ML-HSE predicts that Sr2YF7 (space group P6_3/mmc, hexagonal) has an electronic contribution to the dielectric constant of 2.25.

ML-r2SCAN with HSE06's shift predicts that amorphous Si73Ba15Ge12 oxide (remark: a learned potential made the glass; this method failed a lab check) has an estimated E_Tauc of 5.99 eV.

ML-r2SCAN+rVV10 gives TiAl(101) on TiC(001) (remark: this method failed a lab check) a work of interfacial separation per unit area of 3.03 J/m^2.

ML-HSE06 + spin-orbit coupling predicts that the Ga0.5625In0.4375Sb/Al0.8125In0.1875Sb interface grown on AlAs(001) (remark: this method failed a lab check) has a conduction-band edge of In0.1875Al0.8125Sb above that of In0.4375Ga0.5625Sb of 0.06 eV.

ML-r2SCAN+rVV10 gives CuAuGe2Se4 (space group Fmm2, orthorhombic) an estimated band gap Eg of 0.00 eV.

ML-r²SCAN gives ScGeSe3 (space group R-3, rhombohedral) (calculated at 300 K) a lattice thermal conductivity κl in the absence of isotopic disorder of 6.2 W m⁻¹ K⁻¹.

ML-r2SCAN+U predicts that Ba2MnAl2Si3O12(OH) (space group P2_1/m, monoclinic) has an electron effective mass of 14.7 mₑ.

ML-HSE predicts that BiAlO3 (space group Pca2_1, orthorhombic) has a static dielectric constant κ of 37.6.